Formula  Symmetry  Functional  Linear absorption coefficient (direct transitions, 589 nm) [per μm]
Nd$_{2}$Fe$_{4}$O$_{9}$  Imma  ML-r2SCAN shifted to the HSE06 gap  0.0
Cs$_{3}$AlF$_{6}$  Fm$\bar{3}$m  ML-r2SCAN shifted to the HSE06 gap  0.0
Mg$_{3}$NiO$_{4}$  R$\bar{3}$m  ML-r2SCAN+U shifted to the HSE06 gap  0.0
KBiHgBr6  P312  ML-r2SCAN shifted to the HSE06 gap+SOC  0.0